Fe3Sn on β-Ga2O3(-201) by ML-DFT (r2SCAN) → interfacial energy γ 1.87 J/m²
NbSi₂/O-terminated diamond(111) metal-semiconductor junction by ML-DFT (r2SCAN) → interfacial energy γ -3.37 J/m²
NbAl3 on O-terminated diamond(110) by ML-DFT (r2SCAN) → interfacial energy γ -3.43 J/m²
V₃Si/3C-SiC(001) metal-semiconductor junction by ML-DFT (r2SCAN) → interfacial energy γ 2.16 J/m²
ErS on AlGaSb2(110) by ML-DFT (r2SCAN) → interfacial energy γ 0.38 J/m²
HfNi₂Ga/BP(001) metal-semiconductor junction by ML-DFT (r2SCAN) → interfacial energy γ 0.96 J/m²
TiAl₃/diamond(110) metal-semiconductor junction by ML-DFT (r2SCAN) → interfacial energy γ 3.30 J/m²
K/In₂AsP(001) metal-semiconductor junction by ML-DFT (r2SCAN) → interfacial energy γ -0.45 J/m²
Ta₃Sn/ZnTe(001) metal-semiconductor junction by ML-DFT (r2SCAN) → interfacial energy γ 1.02 J/m²
V₂AlC/Cd₂SeTe(110) metal-semiconductor junction by ML-DFT (r2SCAN) → interfacial energy γ 0.65 J/m²
TiIr/α-Ga₂O₃(11-20) metal-semiconductor junction by ML-DFT (r2SCAN) → interfacial energy γ -3.22 J/m²
Nb₃Au₂/H-terminated diamond(111) metal-semiconductor junction by ML-DFT (r2SCAN) → interfacial energy γ 0.65 J/m²
Hf4CuSi4 on InP(001) by ML-DFT (r2SCAN) → interfacial energy γ 0.29 J/m²
YGe/BP(001) metal-semiconductor junction by ML-DFT (r2SCAN) → interfacial energy γ 0.50 J/m²
ZrGe₂/AlAs(110) metal-semiconductor junction by ML-DFT (r2SCAN) → interfacial energy γ 0.76 J/m²
InP₃/CdTe(110) metal-semiconductor junction by ML-DFT (r2SCAN) → interfacial energy γ 0.77 J/m²
Tb/α-Ga₂O₃(0001) metal-semiconductor junction by ML-DFT (r2SCAN) → interfacial energy γ -6.98 J/m²
Fe₃Si/AlP(001) metal-semiconductor junction by ML-DFT (r2SCAN) → interfacial energy γ 2.08 J/m²
TiCr₂/InAlAs₂(110) metal-semiconductor junction by ML-DFT (r2SCAN) → interfacial energy γ 0.54 J/m²
Y₅Si₃/SiGe(110) metal-semiconductor junction by ML-DFT (r2SCAN) → interfacial energy γ 0.11 J/m²
TiAl₂/β-Ga₂O₃(-201) metal-semiconductor junction by ML-DFT (r2SCAN) → interfacial energy γ -2.50 J/m²
Sc/GaAs(110) metal-semiconductor junction by ML-DFT (r2SCAN) → interfacial energy γ -3.14 J/m²
V₃Rh/InAs(110) metal-semiconductor junction by ML-DFT (r2SCAN) → interfacial energy γ 0.99 J/m²
Ti₂Ga/AlGaAs₂(001) metal-semiconductor junction by ML-DFT (r2SCAN) → interfacial energy γ 0.44 J/m²